Estimates only: a machine-learned model predicted what each named method would give, and no value below is a calculation or measurement. Some random noise has been added.

The short answer is that the surrogate HSE06 attachment energy (one extra neutral interstitial joining a neutral cluster, positive if bound) for the defect in germanium made by adding the F interstitial to a single BeV defect is 2.21 eV.
With surrogate r2SCAN, the interface segregation energy (referenced to the dopant inside the semiconductor, negative if the best interface site attracts it) for Li on Ge(110) with Se at a site normally held by Ge at the interface (remark: an idealized interface) is -2.7 eV.
The surrogate HSE06 prediction for the neutral binding energy (referenced to the two isolated neutral defects, positive if pairing is favoured) of Au at an interstitial site with Ni at an interstitial site as its nearest neighbour in zinc-blende CdTe is about 1.3 eV.
Surrogate r2SCAN predicts the work of adhesion (energy per area to part the interface into relaxed surfaces, leaving the impurity where the energy is lower) for Cu(111) in contact with MoO2(100) (tugarinovite structure) across an interface containing 11.0 atoms of B per square nanometre (remark: not checked against measurements) to be about 2.2 J/m².
Surrogate HSE06 puts the defect binding energy (pair and separate parts all uncharged, positive means bound) for an extra F atom between lattice sites and the C_i defect side by side in SiGe (F-43m) at about 1.05 eV.
The table lists the surrogate HSE06 defect-pair binding energy (all species neutral, positive for attraction) for InGaAs2 (P-4m2) with Ni on the Ga sublattice sitting right next to S at a site normally held by As as 0.5 eV.
Question: For the 1NN complex of a single Cd atom replacing In with the Sn_In substitutional defect in zinc-blende InP, what is the binding energy (energy released when two neutral defects form a neutral pair) in surrogate HSE06? Answer: 1.59 eV.
For a complex of a single Mg atom replacing Ga and Si occupying one Ga site at nearest-neighbour separation in zinc-blende GaP, the surrogate HSE06 pair binding energy (energy of the isolated neutral defects minus that of the neutral pair) is about 2.4 eV.
In this work, the best-site segregation energy for the amorphous Al2Hf2O7/Si(001) interface with substitutional Al (remark: an idealized interface; a learned potential made the glass) at the surrogate r2SCAN level is about -1.2 eV.
The surrogate HSE06 functional places the incremental binding energy (separate cluster and interstitial minus the combined complex, all neutral) for a vacancy decorated with four B on adjacent substitutional sites in silicon with interstitial Ag attached at 3.19 eV.
Entry for monolayer WSe2 containing an adsorbed Ag atom and F on the Se sublattice as nearest neighbours: surrogate HSE06 binding energy (cost of moving the two defects far apart, all species neutral) = 0.7 eV.
For the work of adhesion (energy per area to part the interface into relaxed surfaces, leaving the impurity where the energy is lower) for W(110) in contact with Fe2P-type Pd2Si(11-21) across an interface containing B at 0.12 monolayer coverage (remark: not checked against measurements), the surrogate r2SCAN value is 3.4 J/m2.
With the surrogate r2SCAN+rVV10 functional, the interfacial work of separation (both surfaces relaxed, impurity retained by the one that binds it more strongly) for Sn(100) in contact with Mo5Si3(101) (W5Si3 structure) across an interface containing 3.8 atoms of C per square nanometre (remark: this method has passed no lab check, and failed one on pairs that react) works out to 1.6 J/m².
Next is the Pt interstitial and one Co atom in an interstitial position side by side in SiGe, where surrogate HSE06 puts the pair dissociation energy (energy needed to split the neutral pair into isolated neutral defects) at 0.5 eV.
The short answer is that the surrogate HSE06 defect-pair binding energy (all species neutral, positive for attraction) for quartz-type GeO2 containing a single Te atom replacing O and a single N atom replacing O as nearest neighbours is 0.8 eV.
The surrogate r2SCAN+rVV10 number for the work of separation (relaxed, with the impurity staying on whichever surface gives the lower energy) of an interface holding O at an areal density of 10.4 nm^-2 between TiAl(101) and CrB-type TaB(111) (remark: this method has passed no lab check, and failed one on pairs that react) is 1.45 J/m2.
This section concerns the Co(0001)/fluorite-type ThO2(111) interface after the addition of 1.3e15 atoms/cm² of F (remark: not checked against measurements), whose impurity-modified work of separation in surrogate r2SCAN is 0.8 J/m2.
The predicted incremental binding energy (separate cluster and interstitial minus the combined complex, all neutral) for interstitial Cl bound to the Be3V complex in silicon, using surrogate HSE06, is 5.9 eV.
